Surrogate-model predictions

Crystal	Space group	Case	Functional	Result
corundum (Al2O3)	-	Fe_{Al}-N_{O} associate	ML-HSE	E_b (positive if bound) for neutral pair from neutral constituents 0.58 eV
wurtzite AlN	P63mc	Cd on Al's site next to Mn on Al's site	ML-HSE	E_b (positive if bound) for Cd_{Al} (q = -1) + Mn_{Al} (q = +1) -> (Cd_{Al}–Mn_{Al}) (q = 0) 0.77 eV
Si2N2O	Cmc21	Lu on Si's site next to a vacancy of O	ML-estimated HSE	E_b (positive if bound) for E_F at midgap 1.08 eV
HfZrO4	Pc	P on O's site next to interstitial Na, an ordered alloy	ML-HSE	E_b (positive if bound) for neutral pair from neutral constituents 3.32 eV
h-BN	-	C_{B}-Sc_{B} associate	ML-estimated HSE	E_b (positive if bound) for C_{B} (q = +1) + Sc_{B} (q = 0) -> (C_{B}–Sc_{B}) (q = +1) 0.74 eV
β-Ga2O3	-	Cd_{Ga}-Mo_{Ga} associate	ML-predicted HSE	E_b (positive if bound) for E_F at the CBM 0.06 eV
4H-SiC	-	Cl_{C}-Ga_{C} associate	ML-HSE	E_b (positive if bound) for neutral pair from neutral constituents 2.18 eV
argutite (GeO2)	-	As_{Ge}-Be_{Ge} associate	estimated HSE	E_b (positive if bound) for As_{Ge} (q = +1) + Be_{Ge} (q = -1) -> (As_{Ge}–Be_{Ge}) (q = 0) 0.68 eV
diamond cubic Si	Fd-3m	Co_{i}-O_{i} associate	surrogate HSE	E_b (positive if bound) for neutral pair from neutral constituents 0.39 eV
monoclinic ZrO2	-	Si_{Zr}-Fe_{i} associate	ML-predicted HSE	E_b (positive if bound) for E_F at midgap 0.96 eV
cassiterite (SnO2)	-	Vac_{Sn}-C_{i} associate	estimated HSE	E_b (positive if bound) for Vac_{Sn} (q = -3) + C_{i} (q = +2) -> (Vac_{Sn}–C_{i}) (q = -1) 6.58 eV
monoclinic HfO2	P21/c	interstitial Cu next to interstitial Ni	ML-predicted HSE	E_b (positive if bound) for Cu_{i} (q = +2) + Ni_{i} (q = +2) -> (Cu_{i}–Ni_{i}) (q = +4) -0.71 eV
hexagonal GaN	-	Be_{Ga}-Y_{Ga} associate	ML-predicted HSE	E_b (positive if bound) for Be_{Ga} (q = -1) + Y_{Ga} (q = 0) -> (Be_{Ga}–Y_{Ga}) (q = -1) 0.2 eV
C	Fd-3m	interstitial F next to interstitial K	ML-HSE	E_b (positive if bound) for neutral pair from neutral constituents 6.9 eV
wurtzite BeO	-	Cu_{i}-K_{i} associate	ML-predicted HSE	E_b (positive if bound) for Cu_{i} (q = +1) + K_{i} (q = +1) -> (Cu_{i}–K_{i}) (q = +2) -0.52 eV
anatase (TiO2)	-	As_{Ti}-Si_{Ti} associate	surrogate HSE	E_b (positive if bound) for neutral pair from neutral constituents 0.18 eV